These calculated values have been blurred a little, so none is exact

| Formula | Space group | System | Method | Remark | Binding energy (positive if they attract) (Sc_Hf(+1) + Zr_Hf(0) → Sc_Hf–Zr_Hf(+1)) [eV] |
|---|---|---|---|---|---|
| HfO2 | Pca21 | Sc on Hf's site next to Zr on Hf's site | approximate hybrid DFT (HSE06) | the host may rearrange around Sc_Hf(+1) | -0.37 |